Estimates, from a fitted model

The ML-estimated elastic constant C12 of SrCl1.9F0.1 is usually quoted as 21 GPa. The ML-estimated band gap of Cs$_3$In$_{0.94}$Al$_{0.06}$P$_2$ (space group P-1) is usually quoted as 1.65 electronvolts. The ML-estimated atomic volume of H$_5$AuC$_6$N$_2$Br$_2$O is usually quoted as 13.71 Å³. The ML-estimated Debye temperature of As$_2$Co$_2$Ti is usually quoted as 334 K. The ML-estimated band gap of CdGe$_3$Na$_2$Se$_8$ is usually quoted as 2.46 electronvolts. The ML-estimated thermal conductivity λ of ordered HgSe$_{0.875}$S$_{0.125}$ (F-43m) is usually quoted as 0.9 W/(m K). The ML-estimated band gap of H$_2$NaO$_9$P$_3$ is usually quoted as 7.75 electronvolts. The ML-estimated bulk modulus B of N$_2$Zn is usually quoted as 120 GPa.